Surrogate-model predictions (not simulated directly):

We ran ML-r²SCAN on Co₆CuPt₁₀S₃ [C2/m] and found that its E_f is -0.14 eV/atom. When the 4H-SiC (0001)–YCo₅ interface is calculated with ML-r2SCAN with HSE06 band edges (remark: this method failed a lab check), the Schottky barrier height for electrons is 1.35 eV. When a tetragonal CaO₂ (001)/orthorhombic SrSi₆N₈ (100) stack, fit 2 is calculated with ML-r2SCAN+rVV10 with HSE06 band edges, the valence band discontinuity ΔEv (positive if higher in CaO₂) is -0.56 eV. We ran ML-r²SCAN on BaAuSi₂P₃ [P2₁/m] and found that its low-frequency dielectric constant is 16.1.